{"formula": "cubic HoHg (110)/tetragonal titanium aluminide (101)", "xc": "ML-r2SCAN+rVV10", "remark": "this method failed a lab check", "work of separation [J m⁻²]": 2.59}
{"formula": "Pna21 CdP2(010) on F-43m AlP(110)", "xc": "ML-r2SCAN+rVV10", "remark": "this method failed a lab check", "work of separation [J m⁻²]": 1.07}